These calculated values have been blurred a little, so none is exact.

Next is migration of the Ge_{Ta}–Va_{Ta} pair in cubic Ta (tantalum metal) (Im3̄m, bcc), where approximate r²SCAN puts the solute–vacancy binding energy E_b (E_b > 0 for attraction) at about 0.38 eV.
The solute–vacancy binding energy E_b (E_b > 0 for attraction) for Sn migration by the vacancy mechanism in Au (Fm-3m, fcc, on Au's site, paired with a vacancy of Au), according to approximate r²SCAN, is 0.28 eV.
The solute–vacancy binding energy E_b (E_b > 0 for attraction) for migration of the Si_{Nb}–Va_{Nb} pair in cubic Nb (niobium metal) (Im3̄m, bcc), according to approximate r²SCAN, is 0.5 eV.
When migration of the Mo_{W}–Va_{W} pair in cubic W (wolfram) (Im3̄m, bcc) is treated with approximate r²SCAN, the solute–vacancy binding energy E_b (E_b > 0 for attraction) is about 0.00 eV.
What does approximate r²SCAN give for the solute–vacancy binding energy E_b (E_b > 0 for attraction) of migration of the Sn_{Ti}–Va_{Ti} pair in hexagonal Ti (titanium) (P6₃/mmc, hcp)? about 0.2 eV.
Here the solute–vacancy binding energy E_b (E_b > 0 for attraction) for migration of the Zn_{W}–Va_{W} pair in cubic W (wolfram) (Im3̄m, bcc) is given by approximate r²SCAN as about 0.31 eV.
Question: For Cr migration by the vacancy mechanism in Pt (Fm-3m, fcc, on Pt's site, paired with a vacancy of Pt) (remark: In r2SCAN the guest polarises the host, so that the supercell has 14 Bohr magnetons at the lowest form, and 8 at the saddle), what is the solute–vacancy binding energy E_b (E_b > 0 for attraction) in approximate r²SCAN? Answer: 0.05 eV.
Applied to Co migration by the vacancy mechanism in Pt (Fm-3m, fcc, on Pt's site, paired with a vacancy of Pt) (remark: In r2SCAN the guest polarises the host, so that the supercell has 24 Bohr magnetons at the lowest form, and 20 at the saddle; The program warned of saddle_point at the lowest form or on the highest hop, so an electronic state may not be the lowest), approximate r²SCAN gives the solute–vacancy binding energy E_b (E_b > 0 for attraction) as 0.04 eV.
Estimated solute–vacancy binding energy E_b (E_b > 0 for attraction) for migration of the Mo_{Al}–Va_{Al} pair in cubic Al (aluminium) (Fm3̄m, fcc) (approximate r²SCAN): about 0.0 eV.
The short answer is that the approximate r²SCAN solute–vacancy binding energy E_b (E_b > 0 for attraction) for migration of the Pd_{Ir}–Va_{Ir} pair in cubic Ir (iridium) (Fm3̄m, fcc) is about 0.07 eV.
The approximate r²SCAN functional places the solute–vacancy binding energy E_b (E_b > 0 for attraction) for Si migration by the vacancy mechanism in Pt (Fm-3m, fcc, on Pt's site, paired with a vacancy of Pt) (remark: The final single points moved r2SCAN's barrier by -0.10 eV, so it depends on the k-points, or on which electronic state a run finds) at about 0.24 eV.
The solute–vacancy binding energy E_b (E_b > 0 for attraction) that approximate r²SCAN assigns to vacancy-mediated vanadium diffusion on the titanium sublattice in hexagonal Ti (titanium) (P6₃/mmc, hcp) (remark: The search reached its limit of time before it had tried every likely hop, so a lower path is likelier than usual) is 0.2 eV.
The approximate r²SCAN prediction for the solute–vacancy binding energy E_b (E_b > 0 for attraction) of migration of the Pt_{Al}–Va_{Al} pair in cubic Al (aluminium) (Fm3̄m, fcc) is about 0.17 eV.
If approximate r²SCAN is used for Re migration by the vacancy mechanism in Cu (Fm-3m, fcc, on Cu's site, paired with a vacancy of Cu) (remark: The lowest form has the vacancy as far from the guest as the definition allows, so they may repel, and be kept together only by the definition), the resulting solute–vacancy binding energy E_b (E_b > 0 for attraction) is 0.0 eV.
According to approximate r²SCAN, the solute–vacancy binding energy E_b (E_b > 0 for attraction) for migration of the Mg_{Ti}–Va_{Ti} pair in hexagonal Ti (titanium) (P6₃/mmc, hcp) equals about 0.2 eV.
Within approximate r²SCAN, the solute–vacancy binding energy E_b (E_b > 0 for attraction) for Mo migration by the vacancy mechanism in Ni (Fm-3m, fcc, on Ni's site, paired with a vacancy of Ni) comes to about 0.07 eV.
In the approximate r²SCAN description of migration of the Cu_{Ti}–Va_{Ti} pair in hexagonal Ti (titanium) (P6₃/mmc, hcp), the solute–vacancy binding energy E_b (E_b > 0 for attraction) is 0.04 eV.
For reference, the approximate r²SCAN solute–vacancy binding energy E_b (E_b > 0 for attraction) for migration of the Ge_{Ru}–Va_{Ru} pair in hexagonal Ru (ruthenium metal) (P6₃/mmc, hcp) is 0.4 eV.
